Learned estimates of DFT results for real and hypothetical materials.

monolayer PtS2 on Ta(111) by ML-r²SCAN+rVV10 with HSE06 band edges (remark: this method failed a lab check) => electron barrier 2.1 eV
monolayer h-BN on Ir(110) by ML-r²SCAN+rVV10 with HSE06 band edges (remark: this method failed a lab check) => electron barrier 2.4 eV
monolayer MoSSe (Se side down) on ZrC(100) by ML-r²SCAN+rVV10 with HSE06 band edges (remark: this method failed a lab check) => electron barrier 0.5 eV
PtTe contact to ML antimonene by ML-r²SCAN+rVV10 with HSE06 band edges (remark: this method failed a lab check) => electron barrier 1.1 eV
Fe(110) contact to ML phosphorene by ML-r²SCAN+rVV10 with HSE06 band edges (remark: this method failed a lab check) => electron barrier 0.6 eV
Cd(10$\bar{1}$0) contact to ML InSe by ML-r²SCAN+rVV10 with HSE06 band edges (remark: this method failed a lab check) => electron barrier 0.1 eV
TaC(100) contact to ML BiOCl by ML-r²SCAN+rVV10 with HSE06 band edges (remark: this method failed a lab check) => electron barrier -0.5 eV
TiN(110) contact to ML MoSSe (Se side down) by ML-r²SCAN+rVV10 with HSE06 band edges (remark: this method failed a lab check) => electron barrier 0.5 eV
Bi(0001) contact to ML Bi$_2$Se$_3$ by ML-r²SCAN+rVV10 with HSE06 band edges (remark: this method failed a lab check) => electron barrier -0.8 eV
Tl(0001) contact to ML ZrS$_2$ by ML-r²SCAN+rVV10 with HSE06 band edges (remark: this method failed a lab check) => electron barrier 0.3 eV
TiS$_2$ contact to ML PtTe$_2$ by ML-r²SCAN+rVV10 with HSE06 band edges (remark: this method failed a lab check) => electron barrier 1.0 eV
In(001) contact to ML TiS$_3$ by ML-r²SCAN+rVV10 with HSE06 band edges (remark: this method failed a lab check) => electron barrier 0.2 eV
monolayer PtSe2 on RuAl(110) by ML-r²SCAN+rVV10 with HSE06 band edges (remark: this method failed a lab check) => electron barrier 1.1 eV
IrTe$_2$ contact to ML phosphorene by ML-r²SCAN+rVV10 with HSE06 band edges (remark: this method failed a lab check) => electron barrier 1.1 eV
Mo(100) contact to ML WS$_2$ by ML-r²SCAN+rVV10 with HSE06 band edges (remark: this method failed a lab check) => electron barrier 0.7 eV
monolayer GaS on IrTe2 by ML-r²SCAN+rVV10 with HSE06 band edges (remark: this method failed a lab check) => electron barrier 1.3 eV